Sr6Al6Zn2Au [P4/mmm] | ML-r2SCAN meta-GGA | phonon-limited resistivity at 300 K: 57 μΩ cm
PdCu2Au [Pmmn] | ML-r2SCAN meta-GGA | phonon-limited resistivity at 300 K: 3.17 μΩ cm
DyNi4Ga [P6/mmm] | ML-r2SCAN meta-GGA | phonon-limited resistivity at 300 K: 17.8 μΩ cm
orthorhombic CaZrGaIrAu [#62] | ML-r2SCAN meta-GGA | phonon-limited resistivity at 300 K: 62 μΩ cm
orthorhombic YMg6Ag6 [#71] | ML-DFT (PBEsol) | phonon-limited resistivity at 300 K: 15.0 μΩ cm
HfTi2Sn [Cmcm] | ML-r2SCAN meta-GGA | phonon-limited resistivity at 300 K: 62 μΩ cm
hexagonal Th5CuBi3 [#193] | ML-PBEsol with spin–orbit coupling | phonon-limited resistivity at 300 K: 67 μΩ cm
triclinic Ca2La2Ga2Sn5 [#2] | ML-r2SCAN meta-GGA | phonon-limited resistivity at 300 K: 82 μΩ cm